Note: every value here is a machine-learned estimate of the named method's result; none was calculated or measured. Some random noise has been added.

With ML-HSE06, the pairing energy for neutral pair from neutral constituents (positive = bound) for Mg on Si's site next to interstitial Na in zinc-blende SiGe (F-43m, an ordered alloy) is 1.7 eV.
Based on ML-HSE06, the binding energy (energy released on pairing) for neutral defects for the Ni–Sn complex (Ni<sub>i</sub>–Sn<sub>Zn</sub>) in wurtzite ZnO is estimated at 0.8 eV.
For an interface between V₃Ge and SiGe(100) containing As substituting for Si (remark: an idealized interface), the interface segregation energy expected from ML-r2SCAN is about -1.64 eV.
In the ML-r2SCAN description of Ag(111) in contact with GeO₂(101) (rutile type) across an interface containing O at a coverage of 1 ML (remark: not checked against measurements), the work of separation after relaxation is 0.4 J m⁻².
In the ML-HSE06 description of a pair made of a Sc substitutional on Si and a Ga substitutional on Si in zinc-blende SiGe (chemically ordered alloy), the binding energy (positive if they attract) (between neutral defects) is 0.37 eV.
At the ML-r2SCAN level, the interfacial segregation energy for one Au atom in an interstitial position at the Ti₃Ir (relaxed from COD 1537950)/Si(110) interface (remark: an idealized interface) is -1.9 eV.
The ML-r2SCAN number for the impurity-modified work of separation of an overlayer of Al(111) on CrB-structured VB(101) with F impurities at 4.4e14 cm⁻² at the buried interface (remark: not checked against measurements) is 2.44 J m⁻².
The entry for a cluster of two Bi and one C substituted next to a vacancy in diamond cubic Si (Fd-3m) records the ML-HSE06 cluster binding energy (isolated neutral vacancy and dopants minus the neutral cluster) as about 4.15 eV.
ML-r2SCAN+rVV10 puts the relaxed work of separation (cost per unit area of detaching the film, with the impurity on the more favourable face) for the Rh(111)/zircon-structured ZrSiO₄(100) interface after the addition of Cl at 10.1 atoms per nm² (remark: this method failed a lab check: a work of adhesion's change between two substrates) at about 0.3 J m⁻².
Going by ML-r2SCAN+rVV10, the relaxed work of separation for Co(0001) in contact with Al-ended γ-LiAlO2-structured LiAlO₂(101) across an interface containing H at an areal density of 10.8 nm^-2 (remark: this method failed a lab check: a work of adhesion's change between two substrates) should be about 0.9 J m⁻².
The short answer is that the ML-HSE06 association energy for neutral pair from neutral constituents (energy released on pairing) for a substitutional yttrium dopant adjacent to a substitutional vanadium dopant in Ge (germanium) is 2.20 eV.
The ML-r2SCAN data give the interfacial work of separation for Ag(001) on C40-structured TaSi₂(112̄1) with a sheet density of 1.1e15 Cl atoms per cm² where the two meet (remark: not checked against measurements) as 0.7 J m⁻².
